These calculated values have been blurred a little, so none is exact.

Approximate r2SCAN+rVV10 with HSE06 band edges puts the valence band offset E_v(GaTe) − E_v(SnSe2) for a vertical SnSe2/GaTe heterostructure of monolayers (remark: this method failed a lab check: barrier for holes) at about 0.9 eV.
Using approximate r2SCAN+rVV10 with HSE06 band edges, we find that the valence band offset E_v(PtSeTe) − E_v(MoTeSe) for a vertical MoTeSe/PtSeTe heterostructure of monolayers (remark: this method failed a lab check: barrier for holes) is about 1.2 eV.
For sodium in an interstitial position next to magnesium on the silicon site (Na_i–Mg_Si) in quartz (SiO2) (No. 154) (remark: the host may rearrange around Mg_Si(0)), the complex binding energy for neutral defects (isolated defects minus complex) at the approximate DFT-HSE06 level of theory is about 6.77 eV.
As for the orthorhombic CoGe2(110)/cubic CdS(100) interface (remark: this method failed a lab check: a barrier's change between two metals on one substrate), the electron injection barrier with approximate r2SCAN+rVV10 with HSE06 band edges comes out at about 0.51 eV.
